Surrogate-model predictions

Nb2Hf3Si (R-3m)
functional: ML-r2SCAN
free-carrier plasma frequency: 3.55 eV

WRu4Ga3 (I4/mmm)
functional: ML-r2SCAN
free-carrier plasma frequency: 4.08 eV

Pb4Sn2VSbO13 (P21), (010) surface, from the bulk band edges
functional: ML-r2SCAN
ionisation energy: 6.37 eV

Li3Al3C3N8 (Cmcm)
functional: ML-HSE06
ion-clamped dielectric constant: 3.47

Sc3Pd2Pt (P1)
functional: ML-r2SCAN
predicted energy gap: 0.00 eV

Y4CSe (C2/c)
functional: ML-r2SCAN
free-carrier plasma frequency: 1.71 eV

(110)-oriented CsCuBr3 surface (C222_1), from the bulk band edges
functional: ML-HSE06
ionisation energy: 6.49 eV

(100)-oriented Cs3GeO3 surface (C2/c)
functional: ML-r2SCAN+rVV10
E_surf: 0.21 J/m2